Machine-learning estimates, not calculations

Q: What does estimated r2SCAN+rVV10 give for Cmcm ZrSi2(010) on Pmn21 Cu2ZnSiS4(010) (remark: this method failed a lab check: work of separation)?
A: The work of separation is 1.5 J/m².

Task: estimate the estimated r2SCAN+rVV10 result for I-4 Zr3Te(100) on P4/mmm TaRu(101).
Answer: work of separation 3.1 J/m²

Q: What does estimated r2SCAN+rVV10 give for P4/mmm MnGa(001) on Pmmn Ag3Sn(100)?
A: The work of separation is 2.5 J/m².

Q: What does estimated r2SCAN+rVV10 give for a Li(111)/YPt<sub>3</sub>(110) stack?
A: The work of separation is 3.6 J/m².

Q: What does estimated r2SCAN+rVV10 give for a Sr(10-11)/RbHoSe<sub>2</sub>(10-11) stack (remark: this method failed a lab check: work of separation)?
A: The work of separation is 0.9 J/m².

Q: What does estimated r2SCAN+rVV10 give for a V<sub>2</sub>C(110)/Cd<sub>2</sub>GeAs<sub>4</sub>(001) stack (remark: this method failed a lab check: work of separation)?
A: The work of separation is 3.4 J/m².

Task: estimate the estimated r2SCAN+rVV10 result for a PtCoO<sub>2</sub>(01-12)/LaPd<sub>3</sub>(111) stack.
Answer: work of separation 2.2 J/m²

Task: estimate the estimated r2SCAN+rVV10 result for a Bi<sub>2</sub>Ru<sub>2</sub>O<sub>7</sub>(111)/RbTbSe<sub>2</sub>(0001) stack (remark: this method failed a lab check: work of separation).
Answer: work of separation 0.5 J/m²